# Neural-network predictions for possibly hypothetical materials

crystal & symmetry & case & method & remark & result \\
\hline
SnP3/β-Ga2O3(001) interface & - & - & ML-r2SCAN with HSE06 band edges & this method failed a lab check & electron barrier 0.6 eV \\
Al4Ba3O9 & P-1, no. 2 & Br_O defect & ML-DD-RSH-CAM & further charges may be stable & transition level above valence band (0/-1) 6.7 eV \\
Ga2VLi6AsO14 & P-1, no. 2 & - & ML-r2SCAN+rVV10 & - & shear modulus 50 GPa \\
AlNaCs2H6 & Fm-3m, no. 225 & - & ML-r²SCAN & - & electron effective mass 0.4 electron masses \\
NbTa7N8 & P-6, no. 174 & - & ML-r²SCAN & - & bulk modulus 351 GPa \\
BaSr4Zn5 & P4/mmm & - & ML-r2SCAN, quasi-harmonic to first order & - & mean linear thermal expansion at 300 K by r2SCAN 21 10⁻⁶/K \\
ScAlF6 & R-3 & Al on Sc's site & ML-HSE & further charges may be stable & transition level above valence band (+1/0) 1.8 eV \\
AuBi3S5 & Pnn2, no. 34 & - & ML-HSEsol & without LO-TO splitting & highest zone-center phonon 339 cm⁻¹ \\
amorphous Sc63Ti37 & - & - & ML-r²SCAN & a learned potential made the glass; the modulus is about 15% above a fully relaxed glass's & Young's modulus 57 GPa \\
AlPdNiLa & P-3m1, no. 164 & - & ML-r²SCAN & - & bulk modulus 87 GPa \\
amorphous Fe0.3Si0.37H0.33 (density 2.020 g/cm³) & - & - & ML-r2SCAN+rVV10 & a learned potential made the glass & formation energy 0.1 eV/atom \\
Ti(11-20) contact to 1L MoSSe (S side down) & - & - & ML-r2SCAN+rVV10 & - & unrelaxed work of separation 5.0 J/m² \\
Ir & Fm-3m & dilute Cu solute & ML-r²SCAN & - & heat of solution from its element 0.5 eV \\
WSi2(001)/Mg4Nb2O9(0001) interface & - & - & ML-r2SCAN+rVV10 & this method failed a lab check & work of separation 0.8 J/m² \\
magnesium fluoride & P2_1/c, no. 14 & - & ML-PBEsol+U & without LO-TO splitting & highest zone-center phonon 536 cm⁻¹ \\
YLaSiS5 & P4/nmm, no. 129 & - & ML-r2SCAN+rVV10 & - & bulk modulus 73 GPa \\
α-tantalum & - & single germanium impurity atom & ML-r²SCAN & - & heat of solution from its element -0.6 eV \\
a-SiO2/(Ti,La)Ox/a-HfO2 (Ti:La = 75:25 in the interlayer) & - & - & ML-r²SCAN & a learned potential made the glass; this method failed a lab check; the HfO2 is largely crystalline & threshold shift -0.22 V \\
GeIr2O6 & Pbcn, no. 60 & - & ML-r²SCAN & - & formation energy -1.1 eV per atom \\
CuVF6 & P-1, no. 2 & - & ML-r2SCAN and HSE06 & - & static dielectric constant 7 \\
amorphous Ge0.13Te0.24Se0.18S0.45 & - & - & ML-r2SCAN+rVV10 & a learned potential made the glass & Young's modulus 15 GPa \\
GaK3P2 & P2_1/c, no. 14 & - & ML-r2SCAN+rVV10 & - & estimated band gap 1.5 eV \\
In0.375Al0.4375Ga0.1875As/In0.75Al0.0625Ga0.1875As0.8125Sb0.1875 heterojunction, (001) orientation, at the in-plane lattice constant of AlAs0.25Sb0.75 & - & - & ML-HSE06 with spin–orbit coupling & this method failed a lab check & hole barrier from the first layer into the second -0.2 eV \\
Mo2SeS3 & P3m1, no. 156 & Ta_Mo defect & ML-r2SCAN+rVV10 with HSE06 band edges & further charges may be stable & transition level above valence band (0/-1) 0.1 eV \\